compound	functional	remark	electron barrier [eV]
a-Ge2Tb2O7/GaN interface	ML-r²SCAN with hybrid band edges	a learned potential made the glass; this method failed a lab check; 4f levels left out	1.37
amorphous Sc0.8Ta0.2O1.7 on Si	ML-r²SCAN with hybrid band edges	a learned potential made the glass; this method failed a lab check	1.31
amorphous Al1O1.09N0.27 on monolayer WS2	ML-r²SCAN with hybrid band edges	a learned potential made the glass; this method failed a lab check	1.63
a-Sc2Zr2O7/Si interface	ML-r²SCAN with hybrid band edges, after melting in r²SCAN	this method failed a lab check	1.30
a-Si0.9Mg0.1O1.9/InAlAs2 interface	ML-r²SCAN with hybrid band edges	a learned potential made the glass; this method failed a lab check	3.23
amorphous Ga0.6La0.4O1.5 on 4H-SiC	ML-r²SCAN with hybrid band edges	a learned potential made the glass; this method failed a lab check	-0.13
amorphous Pb0.6Ta0.4O1.34N0.57 on Si	ML-r²SCAN with hybrid band edges	a learned potential made the glass; this method failed a lab check	0.41
a-Ti0.8Al0.2O1.9/GaN interface	ML-r²SCAN with hybrid band edges	a learned potential made the glass; this method failed a lab check	0.81
a-Ge0.9Hf0.1O2/GaAs interface	ML-r²SCAN with hybrid band edges	a learned potential made the glass; this method failed a lab check	1.00
a-Mg0.7Zr0.3O0.95N0.24/InAlAs2 interface	ML-r²SCAN with hybrid band edges	a learned potential made the glass; this method failed a lab check	1.39
a-Si0.6Sr0.4O1.6/GaAs interface	ML-r²SCAN with hybrid band edges	a learned potential made the glass; this method failed a lab check	2.72
a-SmO0.33N0.78/GaN interface	ML-r²SCAN with hybrid band edges	a learned potential made the glass; this method failed a lab check; 4f levels left out	0.07
a-Ta0.9Zr0.1O1.49N0.64/4H-SiC interface	ML-r²SCAN with hybrid band edges	a learned potential made the glass; this method failed a lab check	-0.31
a-SnO2/InGaP2 interface	ML-r²SCAN with hybrid band edges	a learned potential made the glass; this method failed a lab check	-1.27
amorphous N2O5 on monolayer WSe2	ML-r²SCAN with hybrid band edges	a learned potential made the glass; this method failed a lab check	0.80
a-Ta0.8Mg0.2O2.2/InSb interface	ML-r²SCAN with hybrid band edges	a learned potential made the glass; this method failed a lab check	2.58
a-Hf0.6La0.4O1.54N0.17/4H-SiC interface	ML-r²SCAN with hybrid band edges	a learned potential made the glass; this method failed a lab check	0.48
a-La0.9Y0.1O1.5/3C-SiC interface	ML-r²SCAN with hybrid band edges	a learned potential made the glass; this method failed a lab check	2.85
a-Pr0.7Be0.3O1.35/InAs interface	ML-r²SCAN with hybrid band edges	a learned potential made the glass; this method failed a lab check; 4f levels left out	3.37
amorphous Al0.5Zr0.5O1.5N0.17 on monolayer WSe2	ML-r²SCAN with hybrid band edges	a learned potential made the glass; this method failed a lab check	1.18
a-Ti0.8Zr0.2O1.71N0.19/4H-SiC interface	ML-r²SCAN with hybrid band edges	a learned potential made the glass; this method failed a lab check	-0.58
a-Hf0.9Y0.1O1.19P0.51/Ge interface	ML-r²SCAN with hybrid band edges	a learned potential made the glass; this method failed a lab check	1.82
a-Ga0.7Zr0.3O1.65/4H-SiC interface	ML-r²SCAN with hybrid band edges	a learned potential made the glass; this method failed a lab check	-0.29
amorphous Al0.5As0.5O1.45N0.36 on monolayer MoS2	ML-r²SCAN with hybrid band edges	a learned potential made the glass; this method failed a lab check	1.52
a-Al0.9Ga0.1O1.5/single-layer WS2 interface	ML-r²SCAN with hybrid band edges	a learned potential made the glass; this method failed a lab check	1.48
a-SnZr/InGaAs2 interface	ML-r²SCAN with hybrid band edges	a learned potential made the glass; this method failed a lab check	1.54
a-Al0.5Mg0.5O0.76N0.33/GaSb interface	ML-r²SCAN with hybrid band edges	a learned potential made the glass; this method failed a lab check	1.64
a-Ti0.7Lu0.3O1.59N0.18/Si interface	ML-r²SCAN with hybrid band edges	a learned potential made the glass; this method failed a lab check	0.26
a-Tm2O3/single-layer WSe2 interface	ML-r²SCAN with hybrid band edges	a learned potential made the glass; this method failed a lab check; 4f levels left out	2.48
a-SnO2/InAlAs2 interface	ML-r²SCAN with hybrid band edges	a learned potential made the glass; this method failed a lab check	-1.36
a-Ta0.7La0.3O1.89N0.21/GaN interface	ML-r²SCAN with hybrid band edges	a learned potential made the glass; this method failed a lab check	1.31